Compound  Symmetry  System  Theory  Remark  Result
MnRh3Sb4  P-31m  -  ML-r²SCAN  -  ΔEf -0.4 eV atom⁻¹
Ga2SbSe4  P4/nnc  interstitial H  ML-r²SCAN+rVV10 with HSE06 band edges  further charges may be stable  (0/1-) charge transition level above the VBM 1.4 eV
(131)-oriented Sc4IrAl12 surface  Fmm2  -  ML-r²SCAN  -  surface formation energy 1.4 J/m^2
PdThS3  Pnma  Pd vacancy, in the growth regime where the defect forms most readily  ML-r²SCAN+rVV10 with HSE06 band edges  further charges may be stable  formation energy for EF in the middle of the band gap 1.0 eV